Q: What does ML-HSE06 with spin–orbit coupling give for GaP/GaAs0.6875Sb0.3125 on GaSb(110) (remark: this method failed a lab check)?
A: The valence band step from GaAs0.6875Sb0.3125 to GaP is -0.33 eV.

Task: estimate the ML-HSE06 with spin–orbit coupling result for In0.5625Ga0.4375As0.875P0.125/In0.25Al0.6875Ga0.0625P on GaAs(001) (remark: this method failed a lab check).
Answer: valence band step from In0.25Al0.6875Ga0.0625P to In0.5625Ga0.4375As0.875P0.125 0.92 eV

Q: What does ML-HSE06 with spin–orbit coupling give for the junction between In0.125Ga0.875As0.6875P0.3125 and Al0.1875Ga0.8125As0.75P0.25 on GaAs0.5P0.5(110) (remark: this method failed a lab check)?
A: The valence band step from Al0.1875Ga0.8125As0.75P0.25 to In0.125Ga0.875As0.6875P0.3125 is 0.16 eV.

Q: What does ML-HSE06 with spin–orbit coupling give for Zn0.25Cd0.5Mg0.25Se/Zn0.6875Cd0.3125S0.3125Se0.6875 on InP(110) (remark: this method failed a lab check)?
A: The valence band step from Zn0.6875Cd0.3125S0.3125Se0.6875 to Zn0.25Cd0.5Mg0.25Se is -0.11 eV.

Task: estimate the ML-HSE06 with spin–orbit coupling result for In0.9375Al0.0625As0.3125P0.6875/In0.6875Ga0.3125As0.8125Sb0.1875 on In0.3125Ga0.6875As(001) (remark: this method failed a lab check).
Answer: valence band step from In0.6875Ga0.3125As0.8125Sb0.1875 to In0.9375Al0.0625As0.3125P0.6875 -0.61 eV

Q: What does ML-HSE06 with spin–orbit coupling give for AlAs0.75Sb0.25/In0.0625Al0.25Ga0.6875Sb on In0.9375Al0.0625As(001) (remark: this method failed a lab check)?
A: The valence band step from In0.0625Al0.25Ga0.6875Sb to AlAs0.75Sb0.25 is -0.66 eV.

Q: What does ML-HSE06 with spin–orbit coupling give for the junction between AlAsP (P fraction 0.0625) and AlAsP (P fraction 0.8125) on GaAs(001) (remark: this method failed a lab check)?
A: The valence band step from AlAs0.1875P0.8125 to AlAs0.9375P0.0625 is 0.24 eV.

Task: estimate the ML-HSE06 with spin–orbit coupling result for the junction between SiGe (Ge fraction 0.71875) and In0.25Al0.5625Ga0.1875As on GaAs(001) (remark: this method failed a lab check).
Answer: valence band step from In0.25Al0.5625Ga0.1875As to Si0.28125Ge0.71875 0.59 eV

Task: estimate the ML-HSE06 with spin–orbit coupling result for the junction between InGaAs (In fraction 0.125) and InGaAs (In fraction 0.8125) on In0.125Al0.875As(001) (remark: this method failed a lab check).
Answer: valence band step from In0.8125Ga0.1875As to In0.125Ga0.875As -0.21 eV

Q: What does ML-HSE06 with spin–orbit coupling give for the junction between GaAsP (P fraction 0.0625) and GaAs on Zn0.6875Cd0.3125Se(110) (remark: this method failed a lab check)?
A: The valence band step from GaAs to GaAs0.9375P0.0625 is -0.02 eV.

Q: What does ML-HSE06 with spin–orbit coupling give for the junction between AlSb and In0.3125Al0.3125Ga0.375Sb on ZnTe(001) (remark: this method failed a lab check)?
A: The valence band step from In0.3125Al0.3125Ga0.375Sb to AlSb is -0.41 eV.

Q: What does ML-HSE06 with spin–orbit coupling give for the junction between GaAsSb (Sb fraction 0.1875) and In0.1875Al0.25Ga0.5625P on GaAs(001) (remark: this method failed a lab check)?
A: The valence band step from In0.1875Al0.25Ga0.5625P to GaAs0.8125Sb0.1875 is 0.82 eV.

Task: estimate the ML-HSE06 with spin–orbit coupling result for the junction between GaAs and In0.375Al0.625As0.5P0.5 on GaAs(001) (remark: this method failed a lab check).
Answer: valence band step from In0.375Al0.625As0.5P0.5 to GaAs 0.50 eV

Task: estimate the ML-HSE06 with spin–orbit coupling result for the junction between Al0.25Ga0.75As0.8125P0.1875 and AlAsP (P fraction 0.5) on In0.125Ga0.875As(001) (remark: this method failed a lab check).
Answer: valence band step from AlAs0.5P0.5 to Al0.25Ga0.75As0.8125P0.1875 0.53 eV

Task: estimate the ML-HSE06 with spin–orbit coupling result for the junction between In0.125Al0.875As0.0625Sb0.9375 and GaAsSb (Sb fraction 0.9375) on GaSb(110) (remark: this method failed a lab check).
Answer: valence band step from GaAs0.0625Sb0.9375 to In0.125Al0.875As0.0625Sb0.9375 -0.34 eV

Q: What does ML-HSE06 with spin–orbit coupling give for InP/CdSe0.8125Te0.1875 on In0.125Al0.875Sb(110) (remark: this method failed a lab check)?
A: The valence band step from CdSe0.8125Te0.1875 to InP is 0.35 eV.

Task: estimate the ML-HSE06 with spin–orbit coupling result for the junction between InGaAs (In fraction 0.5) and InAlP (In fraction 0.625) on In0.25Ga0.75As(001) (remark: this method failed a lab check).
Answer: valence band step from In0.625Al0.375P to In0.5Ga0.5As 0.71 eV

Task: estimate the ML-HSE06 with spin–orbit coupling result for Al0.625Ga0.375P0.3125Sb0.6875/In0.625Ga0.375As on InP(001) (remark: this method failed a lab check).
Answer: valence band step from In0.625Ga0.375As to Al0.625Ga0.375P0.3125Sb0.6875 0.21 eV

Task: estimate the ML-HSE06 with spin–orbit coupling result for the junction between InGaSb (In fraction 0.25) and Al0.125Ga0.875As0.1875Sb0.8125 on In0.125Al0.875Sb(001) (remark: this method failed a lab check).
Answer: valence band step from Al0.125Ga0.875As0.1875Sb0.8125 to In0.25Ga0.75Sb 0.02 eV

Task: estimate the ML-HSE06 with spin–orbit coupling result for the junction between InAlAs (In fraction 0.3125) and In0.5Ga0.5As0.8125P0.1875 on AlAs0.25Sb0.75(001) (remark: this method failed a lab check).
Answer: valence band step from In0.5Ga0.5As0.8125P0.1875 to In0.3125Al0.6875As -0.25 eV

Q: What does ML-HSE06 with spin–orbit coupling give for the junction between InGaP (In fraction 0.5) and InAs on In0.375Al0.625As(110) (remark: this method failed a lab check)?
A: The valence band step from InAs to In0.5Ga0.5P is -0.62 eV.

Task: estimate the ML-HSE06 with spin–orbit coupling result for the junction between Ge and HgZnSe (Hg fraction 0.1875) on GaAs(001) (remark: this method failed a lab check).
Answer: valence band step from Hg0.1875Zn0.8125Se to Ge 1.13 eV

Task: estimate the ML-HSE06 with spin–orbit coupling result for the junction between HgMgTe (Hg fraction 0.125) and Zn0.25Cd0.4375Mg0.3125Te on CdTe(001) (remark: this method failed a lab check).
Answer: valence band step from Zn0.25Cd0.4375Mg0.3125Te to Hg0.125Mg0.875Te -0.35 eV

Q: What does ML-HSE06 with spin–orbit coupling give for the junction between GaAsP (P fraction 0.375) and GaPSb (Sb fraction 0.6875) on ZnSe(110) (remark: this method failed a lab check)?
A: The valence band step from GaP0.3125Sb0.6875 to GaAs0.625P0.375 is -0.87 eV.